Task: estimate the ML-r2SCAN result for Ti<sub>3</sub>TaSn<sub>2</sub>C<sub>3</sub> (P2<sub>1</sub>/m, No. 11).
Answer: second-order elastic constant C<sub>44</sub> 75 GPa

Q: What does ML-HSE06 give for Na4In2Te3 (R-3m)?
A: The electronic dipole polarizability is 44 Å³ per formula unit.